Estimated by a model fitted to DFT

estimated r²SCAN+rVV10 run on film of InSb(100) (F-43m) on AlTaO4(010) (Pbcn) finished: ideal work of separation = 0.7 J m-2
estimated r²SCAN+rVV10 run on Ba(110) bonded to SnO2(101) (remark: this method failed a lab check: a work of adhesion's change between two substrates) finished: ideal work of separation = 3.5 J m-2
estimated r²SCAN+rVV10 run on film of Cu3Al(021) (Pmmn) on Na(100) (Im-3m) finished: ideal work of separation = 1.3 J m-2
estimated r²SCAN+rVV10 run on film of Cu3Sn(001) (Pmmn) on Cr(111) (Im-3m) finished: ideal work of separation = 3 J m-2
estimated r²SCAN+rVV10 run on Fm-3m Co(100) on R-3m RbSmS2(0001) (remark: this method failed a lab check: work of separation) finished: ideal work of separation = 0.3 J m-2
estimated r²SCAN+rVV10 run on Cu3Au(111) bonded to tetragonal zirconia-type HfO2(101) (remark: this method failed a lab check: a work of adhesion's change between two substrates) finished: ideal work of separation = 0.8 J m-2
estimated r²SCAN+rVV10 run on R-3c IrF3(0001) on R-3c CaCO3(0001) finished: ideal work of separation = 0.9 J m-2
estimated r²SCAN+rVV10 run on film of TiSe(10-10) (P6_3/mmc) on Sn(101) (I4_1/amd) finished: ideal work of separation = 0.9 J m-2
estimated r²SCAN+rVV10 run on film of YMg(100) (Pm-3m) on Pd7Se2(10-1) (P2_1/c) finished: ideal work of separation = 4.4 J m-2
estimated r²SCAN+rVV10 run on film of Y2BiO2(103) (I4/mmm) on BN(0001) (P6_3/mmc) (remark: this method failed a lab check: work of separation) finished: ideal work of separation = 0.3 J m-2
estimated r²SCAN+rVV10 run on film of Ni(100) (Fm-3m) on CaSnO3(10-14) (R-3) (remark: this method failed a lab check: work of separation) finished: ideal work of separation = 1.7 J m-2
estimated r²SCAN+rVV10 run on film of HfTe3(001) (P2_1/m) on Li3TaO4(001) (C2/c) (remark: this method failed a lab check: work of separation) finished: ideal work of separation = 0.4 J m-2
estimated r²SCAN+rVV10 run on P63/mmc RhTe(10-10) on I4/mmm In(001) finished: ideal work of separation = 1.2 J m-2
estimated r²SCAN+rVV10 run on film of SrO(100) (Fm-3m) on SiO2(100) (I-42d) finished: ideal work of separation = 0.7 J m-2
estimated r²SCAN+rVV10 run on film of Y2BiO2(001) (I4/mmm) on Os(0001) (P6_3/mmc) finished: ideal work of separation = 3.4 J m-2
estimated r²SCAN+rVV10 run on film of SrF2(110) (Fm-3m) on KSmS2(10-14) (R-3m) finished: ideal work of separation = 0.8 J m-2
estimated r²SCAN+rVV10 run on film of YIr2(111) (Fd-3m) on W2C(010) (Pbcn) finished: ideal work of separation = 4.4 J m-2
estimated r²SCAN+rVV10 run on film of CuS2(100) (Pa-3) on VNi3(001) (I4/mmm) finished: ideal work of separation = 3.9 J m-2
estimated r²SCAN+rVV10 run on film of CoGe(001) (C2/m) on Co2Al9(001) (P2_1/c) finished: ideal work of separation = 3.7 J m-2
estimated r²SCAN+rVV10 run on Fm-3m HfC(100) on Pm-3m Ca3SnO(100) (remark: this method failed a lab check: work of separation) finished: ideal work of separation = 1.3 J m-2
estimated r²SCAN+rVV10 run on film of FeNi3(100) (Pm-3m) on HgPo(100) (Fm-3m) finished: ideal work of separation = 2.5 J m-2
estimated r²SCAN+rVV10 run on film of NbN(10-10) (P-6m2) on Co2MnSi(111) (Fm-3m) finished: ideal work of separation = 3 J m-2
estimated r²SCAN+rVV10 run on Pnma Ni2Si(001) on Pnma NiGe(001) finished: ideal work of separation = 3.3 J m-2
estimated r²SCAN+rVV10 run on film of NiMnSb(110) (F-43m) on MgSiAs2(101) (I-42d) (remark: this method failed a lab check: work of separation) finished: ideal work of separation = 1.4 J m-2
estimated r²SCAN+rVV10 run on film of CuScO2(11-20) (P6_3/mmc) on BaWO4(001) (I4_1/a) finished: ideal work of separation = 1 J m-2
estimated r²SCAN+rVV10 run on R-3m RbSmS2(0001) on P63mc CdBr2(0001) [4H polytype] finished: ideal work of separation = 0.2 J m-2
estimated r²SCAN+rVV10 run on Pnma Ir3Si4(100) on Pnnm CaBr2(100) (remark: this method failed a lab check: work of separation) finished: ideal work of separation = 0.5 J m-2
estimated r²SCAN+rVV10 run on film of CaAg(001) (Cmcm) on SrHfO3(001) (Pnma) (remark: this method failed a lab check: work of separation) finished: ideal work of separation = 1.4 J m-2
estimated r²SCAN+rVV10 run on film of Os(10-11) (P6_3/mmc) on TaRu(110) (P4/mmm) finished: ideal work of separation = 6.2 J m-2
estimated r²SCAN+rVV10 run on film of Pd7Se4(110) (P2_12_12) on TiB2(0001) (P6/mmm) finished: ideal work of separation = 4.7 J m-2
estimated r²SCAN+rVV10 run on film of Ta(110) (Im-3m) on Cu3Sn(001) (Pmmn) finished: ideal work of separation = 3.3 J m-2
estimated r²SCAN+rVV10 run on film of Cu3Au(110) (Pm-3m) on Nb3Sn(110) (Pm-3n) finished: ideal work of separation = 4 J m-2